Estimates for ideal, clean interfaces

| Compound | Method | Remark | Work of separation [J/m²] |
|---|---|---|---|
| orthorhombic SrSn(010) grown on rhombohedral barium hexafluorotitanate (11-20) | ML-estimated r²SCAN+rVV10 | this method failed a lab check: work of separation | 0.67 |
| β-WP2(111) grown on orthorhombic germanium selenide (100) | ML-estimated r²SCAN+rVV10 | this method failed a lab check: work of separation | 0.96 |
| P-62m TaN(10-10) on P-3m1 Nd2O3(0001) | ML-estimated r²SCAN+rVV10 | this method failed a lab check: work of separation | 2.4 |
| Fm-3m Al(111) on Fm-3m LaN(100) | ML-estimated r²SCAN+rVV10 | this method failed a lab check: work of separation | 1.44 |
| silver(111)/rock salt-type zirconium carbide (001) | ML-estimated r²SCAN+rVV10 | this method has passed no lab check, and failed one on pairs that react | 1.57 |
| P21/c MoO2(10-1) on P6/mmm LaZn5(0001) | ML-estimated r²SCAN+rVV10 | - | 2 |
| hexagonal Pt2B(0001) grown on zinc-blende zinc telluride (110) | ML-estimated r²SCAN+rVV10 | this method failed a lab check: work of separation | 1.51 |
| Fm-3m Al(110) on Pm-3m AuZn(111) | ML-estimated r²SCAN+rVV10 | - | 2.43 |